Output of a DFT surrogate for known or invented materials

tetragonal BaAu₂O₄ (I4₁/a, no. 88), Cl_O by ML-r²SCAN with HSE06 band edges (remark: further charges may be stable) => (+/0) defect level above the top of the valence band 2.30 eV
orthorhombic LaAlN₂ (Pna2₁, no. 33), Ti_La by ML-HSE06 hybrid DFT (remark: further charges may be stable) => (+/0) defect level above the top of the valence band 2.48 eV
orthorhombic SrF₂, Fᵢ by ML-HSE06 hybrid DFT (remark: further charges may be stable) => (+/0) defect level above the top of the valence band 0.75 eV
LaCuS2 (Pnma), S vacancy by ML-r²SCAN with HSE06 band edges (remark: further charges may be stable) => (+/0) defect level above the top of the valence band 1.67 eV
KNa2BiSi6O15 (Imma), Na on K's site by ML-r²SCAN with HSE06 band edges (remark: further charges may be stable) => (+/0) defect level above the top of the valence band 1.01 eV
triclinic Na₂VO₂(AsO₄) (P1̄, no. 2), Cl_O by ML-HSE06 hybrid DFT (remark: further charges may be stable) => (+/0) defect level above the top of the valence band 2.55 eV
hexagonal CdSe (P6₃mc, no. 186), In_Cd by ML-HSE06 hybrid DFT (remark: further charges may be stable) => (+/0) defect level above the top of the valence band 1.58 eV
tetragonal BaZnAsF (P4/nmm, no. 129), Vac_F by ML-HSE06 hybrid DFT (remark: further charges may be stable) => (+/0) defect level above the top of the valence band 1.05 eV
MgZnSe2 (I-42d), Se on Zn's site by ML-HSE06 hybrid DFT (remark: further charges may be stable) => (+/0) defect level above the top of the valence band 0.75 eV
tetragonal Ca₄Sb₂O (I4/mmm, no. 139), Se_Sb by ML-r²SCAN+rVV10 with HSE06 band edges (remark: further charges may be stable) => (+/0) defect level above the top of the valence band 1.55 eV
triclinic Ca₁₆Zr₉Ta₇O₄₁N₇ (P1, no. 1), Vac_O by ML-HSE06 hybrid DFT (remark: further charges may be stable) => (+/0) defect level above the top of the valence band 3.03 eV
tetragonal RbRu₂C₅S₂N₅ (I4̄, no. 82), S_C by ML-r²SCAN with HSE06 band edges (remark: further charges may be stable) => (+/0) defect level above the top of the valence band 0.77 eV